Predictions of a model fitted to DFT for real and hypothetical materials (not first-principles results):

crystal	theory	remark	electron injection barrier [eV]
orthorhombic ScAlO3 (110) covered by trigonal TiSe2 (0001)	ML-r²SCAN+rVV10 with HSE06 band edges	this method failed a lab check	4.53
paraelectric BaAl2O4 (0001) covered by hexagonal Co (10-10)	ML-r²SCAN+rVV10 with HSE06 band edges	this method failed a lab check	1.82
tetragonal PrOBr (001) covered by tetragonal TaP (001)	ML-r²SCAN+rVV10 with HSE06 band edges	this method failed a lab check; 4f levels left out	1.37
Fm-3m LaSb(100) on Pca21 ZrO2(110), fit 2	ML-r²SCAN+rVV10 with HSE06 band edges	this method failed a lab check	1.37
cubic RuSi (100) covered by cubic PdCu3 (100)	ML-r²SCAN+rVV10 with HSE06 band edges	this method failed a lab check	0.43
Fm-3m Th(110) on Cmc21 Mg2PN3(100)	ML-r²SCAN+rVV10 with HSE06 band edges	this method failed a lab check	2.44
orthorhombic Ca2Ga2O5 (010) covered by orthorhombic Mo2C (101)	ML-r²SCAN+rVV10 with HSE06 band edges	this method failed a lab check	0.69
Fm-3m Ag(100) on P21/m HfS3(001)	ML-r²SCAN+rVV10 with HSE06 band edges	this method failed a lab check	0.24
rhombohedral YOF (0001) covered by cubic PdCu3 (110)	ML-r²SCAN+rVV10 with HSE06 band edges	this method failed a lab check	2.92
Fm-3m NiSi2(111) on R-3m MgCN2(01-12)	ML-r²SCAN+rVV10 with HSE06 band edges	this method failed a lab check	2.11
rhombohedral Sb2Te3 (0001) covered by tetragonal WB (001)	ML-r²SCAN+rVV10 with HSE06 band edges	this method failed a lab check	-0.27
rock-salt LiF (100) covered by tetragonal CuAl2 (110)	ML-r²SCAN+rVV10 with HSE06 band edges	this method failed a lab check	4.89